Machine-learning estimates, not calculations

estimated r²SCAN+rVV10 predicts that the cubic C(100)/cubic InP(100) interface has an ideal work of separation of 3.17 J m-2.
estimated r²SCAN+rVV10 predicts that the rhombohedral InSe(0001)/rhombohedral InF3(10-11) interface has an ideal work of separation of 0.27 J m-2.
estimated r²SCAN+rVV10 gives R-3m PtCoO2(0001) on R-3c Ni3C(01-12) an ideal work of separation of 5.35 J m-2.
estimated r²SCAN+rVV10 predicts that the cubic NdCd(110)/cubic BaSnO3(100) interface (remark: this method failed a lab check: work of separation) has an ideal work of separation of 2.44 J m-2.
estimated r²SCAN+rVV10 predicts that Fm-3m MgO(100) on Fdd2 Sr3P4(100) has an ideal work of separation of 0.36 J m-2.
estimated r²SCAN+rVV10 gives the TaN(10-10) (P-62m)/cubic LaMg3(110) interface an ideal work of separation of 3.22 J m-2.
estimated r²SCAN+rVV10 gives the cubic SrTl(110)/cubic Ta(111) interface an ideal work of separation of 2.14 J m-2.
estimated r²SCAN+rVV10 predicts that the K-ended KMgF3(001) (cubic perovskite structure)/Cd(0001) interface (remark: this method failed a lab check: a work of adhesion's change between two substrates) has an ideal work of separation of 0.25 J m-2.
estimated r²SCAN+rVV10 gives the monoclinic HfSe3(001)/cubic GaN(110) interface an ideal work of separation of 0.39 J m-2.
estimated r²SCAN+rVV10 gives Pnma IrSi(101) on Fm-3m Au(111) an ideal work of separation of 2.51 J m-2.
estimated r²SCAN+rVV10 predicts that P42/nmc Nb4O5(201) on P-6m2 InSe(0001) (remark: this method failed a lab check: work of separation) has an ideal work of separation of 0.69 J m-2.
estimated r²SCAN+rVV10 gives the tetragonal InGaAs2(100) [zincblende (110)]/orthorhombic TlF(001) interface an ideal work of separation of 0.4 J m-2.
estimated r²SCAN+rVV10 gives the hexagonal MoN(11-20)/cubic CuBr(110) interface (remark: this method failed a lab check: work of separation) an ideal work of separation of 1.42 J m-2.
estimated r²SCAN+rVV10 gives the orthorhombic InS(100)/hexagonal SrP(10-10) interface an ideal work of separation of 1.16 J m-2.
estimated r²SCAN+rVV10 predicts that Sb(0001) on Ti-ended TiB2(0001) (aluminium diboride structure) (remark: this method has passed no lab check, and failed one on pairs that react) has an ideal work of separation of 2.48 J m-2.
estimated r²SCAN+rVV10 predicts that the cubic ZrIr3(110)/cubic RuSi(110) interface (remark: this method failed a lab check: work of separation) has an ideal work of separation of 5.06 J m-2.
estimated r²SCAN+rVV10 predicts that the tetragonal Sn(100)/hexagonal YB2(11-20) interface has an ideal work of separation of 1.85 J m-2.
estimated r²SCAN+rVV10 gives the cubic BaMoO3(100)/tetragonal Zr3Te(100) interface an ideal work of separation of 3.09 J m-2.
estimated r²SCAN+rVV10 predicts that P-3m1 CaCd2As2(0001) on P63mc GaN(11-20) has an ideal work of separation of 1.06 J m-2.
estimated r²SCAN+rVV10 gives the hexagonal YCuO2(11-22)/cubic Li2S(110) interface an ideal work of separation of 1.07 J m-2.
estimated r²SCAN+rVV10 predicts that the hexagonal NiSb(10-11)/trigonal Sb2Te(0001) interface has an ideal work of separation of 1.28 J m-2.
estimated r²SCAN+rVV10 predicts that the cubic TiRe(110)/cubic ZrIr3(110) interface has an ideal work of separation of 5.86 J m-2.
estimated r²SCAN+rVV10 predicts that the hexagonal TaSi2(0001)/cubic GeTe(110) interface (remark: this method failed a lab check: work of separation) has an ideal work of separation of 1.67 J m-2.
estimated r²SCAN+rVV10 gives the orthorhombic Ca2Ge(001)/orthorhombic ZnO2H2(001) interface an ideal work of separation of 1.5 J m-2.
estimated r²SCAN+rVV10 predicts that the orthorhombic V6Si5(010)/tetragonal MoO2(101) interface has an ideal work of separation of 2.72 J m-2.
estimated r²SCAN+rVV10 predicts that the rhombohedral CdCl2(0001)/trigonal Pr2O2S(0001) interface has an ideal work of separation of 0.5 J m-2.
estimated r²SCAN+rVV10 gives the orthorhombic Pt2Ge3(100)/tetragonal NiF2(110) interface (remark: this method failed a lab check: work of separation) an ideal work of separation of 0.81 J m-2.
estimated r²SCAN+rVV10 gives the cubic Au(111)/cubic K3AuO(110) interface (remark: this method failed a lab check: work of separation) an ideal work of separation of 0.6 J m-2.
estimated r²SCAN+rVV10 predicts that the W(111) (Pm-3n)/cubic Nb3Pt(111) interface has an ideal work of separation of 6.39 J m-2.
estimated r²SCAN+rVV10 gives the hexagonal Zr(0001)/cubic Au(110) interface an ideal work of separation of 3.97 J m-2.
estimated r²SCAN+rVV10 predicts that the monoclinic Ba2TiO4(001)/trigonal Pr2O2S(01-11) interface has an ideal work of separation of 0.79 J m-2.
estimated r²SCAN+rVV10 predicts that the trigonal PtSe2(0001)/hexagonal Hf(10-10) interface has an ideal work of separation of 2.39 J m-2.